amorphous YBON (44.6 at.% Y, 3.4 at.% B, 12 at.% O and 40 at.% N) | ML-r2SCAN (remark: a learned potential made the glass) | static dielectric constant ε0: 21.0